Machine-learning estimates for materials that may not exist (not calculations):

compound, symmetry, case, theory, remark, result
Ta3Zn in contact with alumina, -, -, ML-r2SCAN, a learned potential made the glass; this method failed a lab check, effective work function 3.9 eV
(112) Fe3Rh4Si surface, P4/mmm, -, ML-RPBE, -, adsorption energy of atomic sulfur at the GGA-RPBE level -1.8 eV
"zinc metastannate (11-20)/lead sulfide (100) interface, coincidence cell 3", -, -, ML-r²SCAN+rVV10 with HSE06 band edges, -, valence band offset ΔEv (positive if lower in PbS) -2.9 eV
LaYLuScO6, Pm, "O vacancy defect, growth conditions giving the lowest defect formation energy", ML-r²SCAN with HSE06 band edges, further charges may be stable, defect formation energy at mid-gap -0.6 eV
spinel Mg2GeO4, -, O vacancy defect, ML-HSE06, further charges may be stable, (−1/0) charge transition level above the VBM 5.5 eV
NaGaNiSb, P2, -, ML-r²SCAN+rVV10, -, predicted E_gap 0.0 eV
platinum diselenide (0001) contact on SrZrN2(10-14), -, -, ML-r²SCAN+rVV10 with HSE06 band edges, this method failed a lab check, Schottky barrier to the conduction band 0.8 eV
TiO(NO3)2, I212121, -, ML-r²SCAN+U, -, electron band mass 4 m_e
Os(0001) on NaF(110) (rock salt structure), -, -, ML-r²SCAN+rVV10, this method failed a lab check, work of separation 0.6 J/m²
KAuIn2S4, P-3m1, Au vacancy, ML-r²SCAN+rVV10 with HSE06 band edges, further charges may be stable, (−1/0) charge transition level above the VBM 0.4 eV
amorphous Si46Al34Mg20 oxide, -, -, ML-r2SCAN, a learned potential made the glass, formation energy -3.0 eV/atom
Al0.1875Ga0.8125N/Al0.625Ga0.375P on GaN(0001), -, -, ML-HSE06 + spin-orbit coupling, this method failed a lab check, conduction band offset ΔEc (positive if lower in Al0.1875Ga0.8125N) -0.2 eV
BePd/aluminum antimonide (001) interface, -, -, ML-r2SCAN, -, areal energy density of the interface 0.4 J/m²
(001) CaAl2Ti2O8 surface, C2/c, -, ML-r2SCAN, -, IP 6.9 eV
(10-12) Ca5La surface, P-6m2, -, ML-r2SCAN, -, E_surf 0.6 J/m²
ML gallium(II) sulfide supported on graphite, -, -, ML-r²SCAN+rVV10, -, unrelaxed W_sep 0.3 J/m²